{"compound": "PtTe/ML MoS2", "method": "ML-r2SCAN+rVV10 with HSE06 band edges", "remark": "this method failed a lab check", "electron injection barrier [eV]": 0.74}
{"compound": "Fe (110)/ML InSe", "method": "ML-r2SCAN+rVV10 with HSE06 band edges", "remark": "this method failed a lab check", "electron injection barrier [eV]": 0.65}
{"compound": "monolayer ZrNCl on Fe(110)", "method": "ML-r2SCAN+rVV10 with HSE06 band edges", "remark": "this method failed a lab check", "electron injection barrier [eV]": 0.07}
{"compound": "Pt (110)/ML antimonene", "method": "ML-r2SCAN+rVV10 with HSE06 band edges", "remark": "this method failed a lab check", "electron injection barrier [eV]": 0.96}
{"compound": "monolayer MoSe2 on In(001)", "method": "ML-r2SCAN+rVV10 with HSE06 band edges", "remark": "this method failed a lab check", "electron injection barrier [eV]": 0.53}
{"compound": "monolayer WSi2N4 on Nb(110)", "method": "ML-r2SCAN+rVV10 with HSE06 band edges", "remark": "this method failed a lab check", "electron injection barrier [eV]": 0.53}
{"compound": "Ir (110)/ML MoSe2", "method": "ML-r2SCAN+rVV10 with HSE06 band edges", "remark": "this method failed a lab check", "electron injection barrier [eV]": 0.89}
{"compound": "Cu (110)/ML SnSe2", "method": "ML-r2SCAN+rVV10 with HSE06 band edges", "remark": "this method failed a lab check", "electron injection barrier [eV]": 0.22}